Estimated by a model fitted to DFT

[ML-estimated r2SCAN+rVV10] orthorhombic Ir₂Si(001)/hexagonal WC(10-10) interface: ideal work of separation = 4.2 J/m²
[ML-estimated r2SCAN+rVV10] I4/mmm MoSi2(101) on P213 RhSi(111): ideal work of separation = 3.9 J/m²
[ML-estimated r2SCAN+rVV10] hexagonal LaZn₅(11-21)/rhombohedral Bi(01-12) interface: ideal work of separation = 1.5 J/m²
[ML-estimated r2SCAN+rVV10] tetragonal Zr₂Si(001)/cubic CoGa(110) interface: ideal work of separation = 3.7 J/m²
[ML-estimated r2SCAN+rVV10] cubic TiN(100)/α-Pa(101) interface: ideal work of separation = 3.1 J/m²
[ML-estimated r2SCAN+rVV10] trigonal Co₂AlSi₂(01-11)/hexagonal LiPd(10-10) interface: ideal work of separation = 3.2 J/m²
[ML-estimated r2SCAN+rVV10] Ta(110) on β-silicon nitride-structured Si₃N₄(10−10) (remark: this method failed its lab check): ideal work of separation = 3.4 J/m²
[ML-estimated r2SCAN+rVV10] bcc K(110)/hexagonal Ho(0001) interface: ideal work of separation = 0.7 J/m²
[ML-estimated r2SCAN+rVV10] Pt(001) on CaWO4(112) (scheelite structure) (remark: this method failed a lab check: a work of adhesion's change between two substrates): ideal work of separation = 0.8 J/m²
[ML-estimated r2SCAN+rVV10] rhombohedral Al₂O₃(0001)/tetragonal Sr₄P₂O(101) interface: ideal work of separation = 2.1 J/m²
[ML-estimated r2SCAN+rVV10] cubic PbS(100)/cubic C(111) interface: ideal work of separation = 2.5 J/m²
[ML-estimated r2SCAN+rVV10] hexagonal Nd(0001)/cubic MgAg(100) interface: ideal work of separation = 2.1 J/m²
[ML-estimated r2SCAN+rVV10] Ce(001) on TaC(110) (remark: this method has passed no lab check, and failed one on pairs that react): ideal work of separation = 4.5 J/m²
[ML-estimated r2SCAN+rVV10] hexagonal Ti₅Si₃(10-11)/hexagonal TaS₂(0001) interface: ideal work of separation = 2.6 J/m²
[ML-estimated r2SCAN+rVV10] orthorhombic Bi₂SiO₅(110)/double perovskite Ca₃WO₆(010) interface: ideal work of separation = 1.4 J/m²
[ML-estimated r2SCAN+rVV10] bcc W(100)/cubic ScPt(111) interface: ideal work of separation = 4.2 J/m²
[ML-estimated r2SCAN+rVV10] Pm-3m AuZn(100) on Fd-3m Bi2Ir2O7(100): ideal work of separation = 2.3 J/m²
[ML-estimated r2SCAN+rVV10] tetragonal Nb₄N₅(100)/hexagonal CaAgP(10-10) interface (remark: this method failed a lab check: work of separation): ideal work of separation = 2.3 J/m²
[ML-estimated r2SCAN+rVV10] Pbam Ti9Se2(010) on Pm-3m TiRu(100): ideal work of separation = 4 J/m²
[ML-estimated r2SCAN+rVV10] Pnnm PtO2(100) on F-43m ScPtSb(110): ideal work of separation = 3.6 J/m²
[ML-estimated r2SCAN+rVV10] Fd-3m PrPt2(110) on F-43m HoNiSb(110) (remark: this method failed a lab check: work of separation): ideal work of separation = 2.5 J/m²
[ML-estimated r2SCAN+rVV10] Fm-3m Cu(100) on Im-3m V(110): ideal work of separation = 4.5 J/m²
[ML-estimated r2SCAN+rVV10] Ru(0001) on Ti₂N(110) (remark: this method has passed no lab check, and failed one on pairs that react): ideal work of separation = 3.9 J/m²
[ML-estimated r2SCAN+rVV10] hexagonal Ho(0001)/bcc Ta(110) interface: ideal work of separation = 3.4 J/m²
[ML-estimated r2SCAN+rVV10] monoclinic Ni₃Sn₄(20-1)/scheelite-type HfGeO₄(112) interface (remark: this method failed a lab check: work of separation): ideal work of separation = 1.1 J/m²
[ML-estimated r2SCAN+rVV10] R-3m SrZrN2(10-14) on Cmmm CdUO4(010): ideal work of separation = 1.2 J/m²
[ML-estimated r2SCAN+rVV10] rutile IrO₂(100)/hcp Tl(10-11) interface: ideal work of separation = 1.6 J/m²
[ML-estimated r2SCAN+rVV10] tetragonal ZnSnP₂(110)/cubic ErNiSb(110) interface: ideal work of separation = 1.7 J/m²
[ML-estimated r2SCAN+rVV10] I41/a BaWO4(001) on P4/nmm CaHBr(001): ideal work of separation = 0.4 J/m²
[ML-estimated r2SCAN+rVV10] tetragonal Ta₂Si(112)/cubic SrPd₂(111) interface: ideal work of separation = 2.7 J/m²
[ML-estimated r2SCAN+rVV10] Zr(0001) on ThO₂(111) (remark: this method failed a lab check: a work of adhesion's change between two substrates): ideal work of separation = 1.7 J/m²
[ML-estimated r2SCAN+rVV10] Immm Nb3B4(101) on P21/m V2O5(001) (remark: this method failed a lab check: work of separation): ideal work of separation = 3 J/m²